Estimated by a model fitted to DFT

monoclinic HfO2, extra, interstitial Fe atom beside a Si atom occupying a Hf site by surrogate HSE06 → binding energy (positive if they attract) (between neutral defects) 1.25 eV
wurtzite GaN, complex of B at a Ga site and Hf on the Ga site by ML-estimated HSE06 → fixed-charge binding energy for B_Ga(0) + Hf_Ga(+1) → B_Ga–Hf_Ga(+1) 0.16 eV